A fitted model's guesses for real and hypothetical materials.

[ML-HSE] In5 K1 Se7 in P21/m, monoclinic: predicted band gap = 1.15 eV
[ML-HSE] Cl6 Sn2 Zn1 in P-1, triclinic: predicted band gap = 4.15 eV